Machine-learning estimates, not calculations

| Compound | Theory | Ideal work of separation [J m⁻²] |
|---|---|---|
| ScAlN2(100) [wurtzite (11-20)] on MgBe2N2(0001) | ML-estimated r2SCAN+rVV10 | 1.89 |